ML-r2SCAN gives the (10-10) surface of Y3As2S [#164] a work function of 3.00 eV.

ML-r2SCAN predicts that ZrNi2Ga on CdSe(10-10) has an interface energy of -0.17 J/m².

ML-r²SCAN+rVV10 predicts that La5SnS5 [C2/m] has a formation energy of -2.18 eV per atom.

ML-HSE06 gives the (0001) surface of Th3Ta2VO9 [#164] (from the bulk band edges) an ionization energy of 3.36 eV.

ML-r²SCAN with HSE06's shift predicts that amorphous La47Nb28Ta25 oxide (remark: a learned potential made the glass; this method failed a lab check) has an estimated Tauc gap of 4.73 eV.

ML-r²SCAN+rVV10 with HSE06 band edges gives P-6m2 WN(10-10) on Pmn21 Cu2MgSiS4(110) (remark: this method failed a lab check) an electron barrier of 2.28 eV.

ML-r2SCAN predicts that Mn in Ag at 400 K has a free energy of segregation to grain boundaries of -0.02 eV.

ML-r²SCAN+rVV10 predicts that CsYSn4S10 [#1] (at 300 K) has an isotopically pure lattice thermal conductivity of 1.13 W/(m K).